Task: estimate the ML-r²SCAN+rVV10 with HSE06 band edges result for the lanthanum bismuthide (100)/tetragonal lead titanate (100) interface (remark: this method failed a lab check).
Answer: n-SBH 0.22 eV

Task: estimate the ML-r²SCAN+rVV10 with HSE06 band edges result for I41md NbP(001) on R-3 ZnSnF6(01-12) (remark: this method failed a lab check).
Answer: n-SBH 0.56 eV